# Predictions of a model fitted to DFT (not first-principles results)

According to ML-HSE06 with spin–orbit coupling, the Cd0.0625Mg0.9375S0.125Te0.875–CdMgTe (Cd fraction 0.875) heterointerface on CdTe(001) (remark: this method failed a lab check) has a ΔEv (Cd0.0625Mg0.9375S0.125Te0.875 relative to Cd0.875Mg0.125Te) of -0.5 eV.
According to ML-HSE06 with spin–orbit coupling, the In0.375Ga0.625As0.5625Sb0.4375–InGaAs (In fraction 0.9375) heterointerface on GaAs(001) (remark: this method failed a lab check) has a ΔEv (In0.375Ga0.625As0.5625Sb0.4375 relative to In0.9375Ga0.0625As) of 0.4 eV.
According to ML-HSE06 with spin–orbit coupling, the In0.375Al0.5Ga0.125P–AlP heterointerface on In0.25Ga0.75As(001) (remark: this method failed a lab check) has a ΔEv (In0.375Al0.5Ga0.125P relative to AlP) of 0.1 eV.
According to ML-HSE06 with spin–orbit coupling, the Cd0.25Mg0.75S0.875Se0.125–SiGe (Ge fraction 0.84375) heterointerface on Si0.25Ge0.75(001) (remark: this method failed a lab check) has a ΔEv (Cd0.25Mg0.75S0.875Se0.125 relative to Si0.15625Ge0.84375) of -2.3 eV.
According to ML-HSE06 with spin–orbit coupling, GaAs0.625P0.125Sb0.25/In0.25Al0.75As on GaAs(001) (remark: this method failed a lab check) has a ΔEv (GaAs0.625P0.125Sb0.25 relative to In0.25Al0.75As) of 0.7 eV.
At the ML-HSE06 with spin–orbit coupling level, the InAlAs (In fraction 0.125)–Ge heterointerface on GaAs(110) (remark: this method failed a lab check) shows a ΔEv (In0.125Al0.875As relative to Ge) of -1.1 eV.
At the ML-HSE06 with spin–orbit coupling level, In0.1875Al0.25Ga0.5625As/Ge on GaAs(001) (remark: this method failed a lab check) shows a ΔEv (In0.1875Al0.25Ga0.5625As relative to Ge) of -0.6 eV.
At the ML-HSE06 with spin–orbit coupling level, In0.1875Al0.3125Ga0.5As/Si0.375Ge0.5625Sn0.0625 on Si0.84Ge0.16(001) (remark: this method failed a lab check) shows a ΔEv (In0.1875Al0.3125Ga0.5As relative to Si0.375Ge0.5625Sn0.0625) of -0.4 eV.